Properties predicted by machine learning for materials that may not exist (not simulated directly):

[ML-r2SCAN+rVV10] rhombohedral Er2Hf3Ag6Bi2Cl30 in R-3, No. 148: Young's modulus = 22 GPa
[ML-r2SCAN+U+rVV10] Co(OH)2 in P-3m1: Young's modulus = 89 GPa
[ML-r²SCAN] hexagonal SrInAsTe in P6_3mc, No. 186: Young's modulus = 50 GPa
[ML-r²SCAN] orthorhombic La2Ni2GaC in Immm, No. 71: Young's modulus = 70 GPa
[ML-r²SCAN] rhombohedral AlVNiPd in R3, No. 146: Young's modulus = 174 GPa
[ML-r²SCAN] monoclinic Dy3Au7Ga4 in C2/m, No. 12: Young's modulus = 99 GPa
[ML-r2SCAN+rVV10] rhombohedral Fe2CrTe4 in R-3m, No. 166: Young's modulus = 41 GPa
[ML-r²SCAN] orthorhombic Si5O4N4 in Pmn2_1, No. 31: Young's modulus = 225 GPa
[ML-r²SCAN] hexagonal KW19N30 in P-62m, No. 189: Young's modulus = 167 GPa
[ML-r²SCAN] trigonal ZrS in P-3m1, No. 164: Young's modulus = 155 GPa
[ML-r2SCAN+U] monoclinic AgFeZr2F11 in C2/m, No. 12: Young's modulus = 50 GPa
[ML-r²SCAN] rhombohedral Ba3Pt8Cu in R3m, No. 160: Young's modulus = 117 GPa
[ML-r²SCAN] rhombohedral Cd3Ge2O5(OH)4 in R3m, No. 160: Young's modulus = 61 GPa
[ML-r²SCAN] tetragonal MnWGe2 in I4_1md, No. 109: Young's modulus = 234 GPa
[ML-r2SCAN+rVV10] monoclinic C10H24ClN2LiO5 in C2, No. 5: Young's modulus = 17 GPa
[ML-r²SCAN] orthorhombic Sc2SiRh in Amm2, No. 38: Young's modulus = 114 GPa
[ML-r2SCAN+rVV10] monoclinic Ba2SrMgTe2S3 in P2_1/m, No. 11: Young's modulus = 53 GPa
[ML-r2SCAN+rVV10] monoclinic Cs5SnAs3 in P2_1/c, No. 14: Young's modulus = 20 GPa
[ML-r²SCAN] orthorhombic Ta8In3B6Pt3 in Pmmm, No. 47: Young's modulus = 247 GPa
[ML-r2SCAN+U] triclinic Sr3LaGe2O8 in P-1, No. 2: Young's modulus = 99 GPa
[ML-r²SCAN] tetragonal Ba3Hf10Ni3Hg6S28 in P4/mmm, No. 123: Young's modulus = 72 GPa
[ML-r²SCAN] tetragonal Li3Au2Si5 in P4/mmm, No. 123: Young's modulus = 107 GPa
[ML-r²SCAN] rhombohedral NaBa3RuS6 in R-3c, No. 167: Young's modulus = 68 GPa
[ML-r²SCAN] orthorhombic Hf3CrNi4B4 in Pmn2_1, No. 31: Young's modulus = 344 GPa
[ML-r2SCAN+rVV10] rhombohedral Hg3In2S6 in R3, No. 146: Young's modulus = 36 GPa
[ML-r²SCAN] tetragonal Hf2ZrCo3 in P4/mmm, No. 123: Young's modulus = 199 GPa
[ML-r²SCAN] Hf4Mo2N3 in P63/mmc: Young's modulus = 348 GPa
[ML-r²SCAN] cubic Ni2BeAl in Fm-3m, No. 225: Young's modulus = 163 GPa
[ML-r²SCAN] triclinic Ag16Cu8NbO4(VO4)7 in P1, No. 1: Young's modulus = 40 GPa
[ML-r²SCAN] triclinic AcO in P-1, No. 2: Young's modulus = 70 GPa
[ML-r²SCAN] trigonal Ta6Mo5Co in P-31m, No. 162: Young's modulus = 248 GPa
[ML-r2SCAN+rVV10] monoclinic Se6H12SrO12Zn in C2/c, No. 15: Young's modulus = 31 GPa